Machine-learning estimates, not calculations

Al2O3 in R-3c, Sc atom at an interstitial site, q = +1, corundum; estimated r2SCAN; long-range migration barrier: 2.65 eV
ZrO2, As(Zr) diffusing via V(Zr) carrying total charge -3, monoclinic; ML-HSE06; kinetic barrier to long-range diffusion: 3.29 eV